Estimated by a model fitted to DFT

Formula & Functional & Remark & W_sep [J m⁻²] \\
\hline
TiS₃(101) covered by Y₄C₅(010) & estimated r2SCAN+rVV10 & this method failed a lab check: work of separation & 2.41 \\
CaS(100) covered by YNi₂(100) & estimated r2SCAN+rVV10 & this method failed a lab check: work of separation & 1.09 \\
MgAu(100) covered by Y₂C₃(100) & estimated r2SCAN+rVV10 & - & 1.96 \\
ZrC(100) covered by Cd(101̄0) & estimated r2SCAN+rVV10 & - & 1.59 \\
LuIr₂(111) covered by CuAu(110) & estimated r2SCAN+rVV10 & - & 3.35 \\
InGaAs₂(100) [zincblende (110)] covered by PtAs₂(100) & estimated r2SCAN+rVV10 & - & 1.27 \\
ZrO₂(210) (polar orthorhombic hafnia type)/Pt₃Sn(111) interface & estimated r2SCAN+rVV10 & this method failed a lab check: a work of adhesion's change between two substrates & 1.21 \\
Pmmn Cu3Ge(001) on P63/mmc Pm(0001) & estimated r2SCAN+rVV10 & - & 2.78 \\
Lu₂SiO₅(201̄) covered by ZrB₂(101̄1) & estimated r2SCAN+rVV10 & this method failed a lab check: work of separation & 1.39 \\
ZnCr₂O₄(110) covered by YScO₃(001) & estimated r2SCAN+rVV10 & - & 2.94 \\
Fm-3m TaN(100) on I4/m Ti5Se4(110) & estimated r2SCAN+rVV10 & - & 1.24 \\
FeS₂(100) covered by NaN₃(011̄2) & estimated r2SCAN+rVV10 & - & 0.49 \\
hexagonal MoTe₂(0001) covered by trigonal La₂O₃(0001) & estimated r2SCAN+rVV10 & - & 0.4 \\
ThSe₂(100) covered by MgSb₂O₆(100) & estimated r2SCAN+rVV10 & - & 0.81 \\
NbGa₃(112) covered by Ni(110) & estimated r2SCAN+rVV10 & - & 4.13 \\
orthorhombic perovskite-structured YAlO₃(001)/CuPd(110) interface & estimated r2SCAN+rVV10 & this method failed a lab check: a work of adhesion's change between two substrates & 1.47 \\
Sc₂S₃(001) covered by PbS(110) & estimated r2SCAN+rVV10 & - & 0.78 \\
Ti₃Al(0001) covered by SrAg₅(0001) & estimated r2SCAN+rVV10 & - & 2.82 \\
Sc₃InN(110) covered by TiSi₂(010) (Cmcm) & estimated r2SCAN+rVV10 & - & 2.58 \\
Ag₂SO₄(011) covered by SiGe(110) & estimated r2SCAN+rVV10 & - & 1.55 \\
Al(111) covered by Pd₂Ge(101̄0) & estimated r2SCAN+rVV10 & - & 3.02 \\
Ac(100) covered by NiGe(101) & estimated r2SCAN+rVV10 & - & 2.7 \\
Fm-3m Ir2P(100) on R-3c PrAlO3(01-12) & estimated r2SCAN+rVV10 & this method failed a lab check: work of separation & 1.91 \\
Im-3m Nb(110) on Pm-3m Fe4N(111) & estimated r2SCAN+rVV10 & - & 4.53 \\